ML-DFT (r2SCAN) predicts that SiO₂/HfO₂ (amorphous, oxide dipole layer with Ti/Dy = 75/25) (remark: a learned potential made the glass; this method failed a lab check; the HfO2 is largely crystalline) has a threshold shift of -0.125 V.
ML-RPBE gives the (0001) surface of Y₁₅Al₆Ge₄Au₅ (space group P6̄m2) an adsorption energy of OH by RPBE of -2.26 eV.
ML-DFT (r2SCAN) predicts that Sc₄Te₃Se (space group Cmmm) has a plasma frequency of 2.80 eV.
ML-DFT (r2SCAN) gives the (100) surface of NbCsS₂F₂ (space group Amm2) a surface energy of 0.12 J/m2.
ML-DFT (r2SCAN) gives Zn and Au on each other's sites in PtAu6Zn (space group I4/mmm) (charge: 0) an energy to exchange two nearby atoms of 0.14 eV.
an ML model of the study of adsorption in HSE06 (starting from r²SCAN's structures) gives the (101̄4) surface of Cs₄Ba₅O₁₅ (space group P3̄m1) an adsorption energy of OH by HSE06 of 0.71 eV.
ML-DFT (r2SCAN) predicts that the (001) surface of Sr2CaWBr2O11 (space group P21/c) has an ionization potential of 6.79 eV.
ML-r²SCAN with HSE06 band edges gives the Y₂In/silicon (111) contact, with P segregation (remark: this method failed a lab check) an electron barrier of 0.29 eV.
ML-RPBE predicts that the (112̄0) surface of InDyTe₂ (space group R3̄m) has a work function of 3.67 eV.
ML-r²SCAN+rVV10 with HSE06 band edges gives P-4m2 InGaP2(001) [zincblende (100)] on C2/m BaBiO3(10-1) a valence offset (film less substrate) of 0.08 eV.
ML-DFT (r2SCAN) predicts that the neutral point defect V_O in HfGdO₂ (space group P6₃/mmc) (O-rich chemical potentials) has a formation energy of 6.18 eV.
ML-r²SCAN with hybrid band edges gives a film of a-ScO₁.₀₉Sb₀.₂₇ on silicon (remark: a learned potential made the glass; this method failed a lab check) an electron barrier of 1.21 eV.
ML-r²SCAN+rVV10 with HSE06 band edges predicts that a copper (110) contact to 1L phosphorene (remark: this method failed a lab check) has an electron barrier of 0.44 eV.
ML-hybrid DFT (HSE06) gives Ca7W16BiO48 (space group P1) a formation energy of -2.22 eV/atom.
an ML model of a learned potential predicts that melt-quenched amorphous silicon magnesium scandium oxide (Mg/(Si+Mg+Sc) = 0.43, Sc/(Si+Mg+Sc) = 0.1) has a density of 2.73 g/cm³.
ML-r²SCAN+rVV10 with HSE06 band edges predicts that the point defect C_N in GeSi₂N₃ (space group C2/m) (in the growth environment that most promotes this defect) (remark: further charges may be stable) has a formation energy with Fermi level in mid gap of 1.57 eV.